Approximate values from a learned model for real and hypothetical materials (not simulated directly).

Calculations on tetragonal Au1 Ga3 Y2 Zn4 [P-4m2, no. 115] with ML-r2SCAN meta-GGA yield a solar absorptance α_s (opaque) of 39.5 %.
With ML-r2SCAN meta-GGA, we obtain for monoclinic Ni1 Sb2 Se4 [Cm, no. 8] a solar absorptance α_s (opaque) of 50.5 %.
With ML-r2SCAN meta-GGA, we obtain for monoclinic Cr1 Fe1 V6 W1 Y1 [C2/m, no. 12] a solar absorptance α_s (opaque) of 37.9 %.
With ML-r2SCAN+rVV10, we obtain for Pr2Zn2I [P-6m2] a solar absorptance α_s (opaque) of 52.7 %.
Calculations on Au2NiSn [I-4m2] with ML-r2SCAN meta-GGA yield a solar absorptance α_s (opaque) of 34.5 %.
With ML-r2SCAN meta-GGA, we obtain for tetragonal Cu3 Mn1 Ti4 [P4/mmm, no. 123] a solar absorptance α_s (opaque) of 43.8 %.
With ML-r2SCAN+rVV10, we obtain for Ba2InPd3Sb4 [P-4m2] a solar absorptance α_s (opaque) of 49.1 %.
With ML-r2SCAN meta-GGA, we obtain for tetragonal Ba2 Ge3 Pt4 Tl1 [P-4m2, no. 115] a solar absorptance α_s (opaque) of 40.3 %.
Calculations on hexagonal B2 Ta1 [P6_3/mmc, no. 194] with ML-r2SCAN meta-GGA yield a solar absorptance α_s (opaque) of 30.1 %.
With ML-r2SCAN meta-GGA, we obtain for HfZn2Ga [Cmcm] a solar absorptance α_s (opaque) of 44.4 %.
Calculations on monoclinic Fr1 Pb1 Sb1 [C2/m, no. 12] with ML-r2SCAN meta-GGA yield a solar absorptance α_s (opaque) of 61.2 %.
Calculations on orthorhombic Ba2 Ge2 Rh3 [Pmma, no. 51] with ML-r2SCAN meta-GGA yield a solar absorptance α_s (opaque) of 48.6 %.
Calculations on orthorhombic Mn1 Si2 W4 [Ima2, no. 46] with ML-r2SCAN meta-GGA yield a solar absorptance α_s (opaque) of 41.3 %.
Calculations on hexagonal La1 Zn4 Zr1 [P6/mmm, no. 191] with ML-r2SCAN meta-GGA yield a solar absorptance α_s (opaque) of 45.8 %.
With ML-r2SCAN meta-GGA, we obtain for tetragonal Ga1 Pd1 Pt1 Si2 [I-4m2, no. 119] a solar absorptance α_s (opaque) of 39.0 %.
Calculations on orthorhombic Mn2 N5 Nb10 Rh1 [Pmmm, no. 47] with ML-r2SCAN meta-GGA yield a solar absorptance α_s (opaque) of 39.2 %.